Estimates for ideal, clean interfaces

Calculations on SrSn2As2 (0001) (R-3m)/SrCaGe (001) (Pnma) with ML-estimated r2SCAN+rVV10 (remark: this method failed a lab check: work of separation) yield an ideal work of separation of 0.7 J/m².

With ML-estimated r2SCAN+rVV10, we obtain for Zn2SnO4 (001) (Imma) [spinel (100)]/Sr2In2O5 (100) (Ima2) an ideal work of separation of 2.63 J/m².

Calculations on Cmcm Fe3Al2Si4(010) on F-43m LiAlSi(110) with ML-estimated r2SCAN+rVV10 (remark: this method failed a lab check: work of separation) yield an ideal work of separation of 2.02 J/m².

Calculations on Fm-3m ZrB12(111) on Pm-3m PrB6(111) with ML-estimated r2SCAN+rVV10 yield an ideal work of separation of 3.05 J/m².

Calculations on HoHg (110) (Pm-3m)/TbZn (110) (Pm-3m) with ML-estimated r2SCAN+rVV10 yield an ideal work of separation of 2.44 J/m².

With ML-estimated r2SCAN+rVV10, we obtain for Ru (10-10) (P6_3/mmc)/ErMg (100) (Pm-3m) an ideal work of separation of 4.06 J/m².

With ML-estimated r2SCAN+rVV10, we obtain for WC (10-10) (P-6m2)/CaAg (001) (Cmcm) an ideal work of separation of 2.46 J/m².

Calculations on P4/nmm ZrS(001) on Fm-3m Co2FeAl(100) with ML-estimated r2SCAN+rVV10 yield an ideal work of separation of 2.08 J/m².

Calculations on SiO2 (001) (P4_12_12)/LiB3O5 (100) (Pna2_1) with ML-estimated r2SCAN+rVV10 yield an ideal work of separation of 1.8 J/m².

With ML-estimated r2SCAN+rVV10, we obtain for CaSe (100) (Fm-3m)/SiC (110) (F-43m) an ideal work of separation of 0.58 J/m².

Calculations on Pm-3m AuZn(111) on Pm-3m Cu3Au(110) with ML-estimated r2SCAN+rVV10 yield an ideal work of separation of 2.84 J/m².

With ML-estimated r2SCAN+rVV10, we obtain for Pnma Cr3C2(100) on F-43m GaAs(110) (remark: this method failed a lab check: work of separation) an ideal work of separation of 2.59 J/m².

With ML-estimated r2SCAN+rVV10, we obtain for Pt6Si5 (001) (P2_1/m)/LaTe (100) (Fm-3m) an ideal work of separation of 1.93 J/m².

With ML-estimated r2SCAN+rVV10, we obtain for In (110) (I4/mmm)/Cu2SnS3 (010) (Cc) (remark: this method failed a lab check: work of separation) an ideal work of separation of 0.99 J/m².

With ML-estimated r2SCAN+rVV10, we obtain for Bi (0001) on NaCl (110) (rock salt structure) (remark: this method failed a lab check: a work of adhesion's change between two substrates) an ideal work of separation of 0.25 J/m².

With ML-estimated r2SCAN+rVV10, we obtain for TaNi2 (001) (I4/mmm)/CuBr (110) (F-43m) (remark: this method failed a lab check: work of separation) an ideal work of separation of 1.91 J/m².

Calculations on CoGa (110) (Pm-3m)/Y2BiO2 (001) (I4/mmm) with ML-estimated r2SCAN+rVV10 yield an ideal work of separation of 2.76 J/m².

Calculations on YSi2 (10-10) (P6/mmm)/Mn2Au (103) (I4/mmm) with ML-estimated r2SCAN+rVV10 yield an ideal work of separation of 2.31 J/m².

Calculations on NbRh3 (100) (Pm-3m)/SrZnF4 (001) (I4_1/a) with ML-estimated r2SCAN+rVV10 (remark: this method failed a lab check: work of separation) yield an ideal work of separation of 1.65 J/m².

Calculations on Ti2GaC (0001) (P6_3/mmc)/LaRh2 (111) (Fd-3m) with ML-estimated r2SCAN+rVV10 yield an ideal work of separation of 3.14 J/m².

With ML-estimated r2SCAN+rVV10, we obtain for CuAu3 (100) (Pm-3m)/Hf3AlN (001) (Cmcm) an ideal work of separation of 3.72 J/m².

Calculations on TiC (100) (Fm-3m)/Gd2BiO2 (001) (I4/mmm) with ML-estimated r2SCAN+rVV10 yield an ideal work of separation of 2.6 J/m².

With ML-estimated r2SCAN+rVV10, we obtain for K2SiF6 (111) (Fm-3m)/SiO2 (10-10) (P3_221) an ideal work of separation of 0.52 J/m².

Calculations on Co2MnSi (111) (Fm-3m)/Ti5Se4 (100) (I4/m) with ML-estimated r2SCAN+rVV10 yield an ideal work of separation of 2.41 J/m².